Estimated by a model fitted to DFT

Task: estimate the ML-predicted r²SCAN+rVV10 result for Pnma Pt3Ge2(001) on Pnnm Bi2O2S(110) (remark: this method failed a lab check: work of separation).
Answer: W$_{sep}$ 0.87 J m-2

Q: What does ML-predicted r²SCAN+rVV10 give for thorium silicate (110) with a Pt$_{6}$Si$_{5}$ (001) overlayer (remark: this method failed a lab check: work of separation)?
A: The W$_{sep}$ is 1.31 J m-2.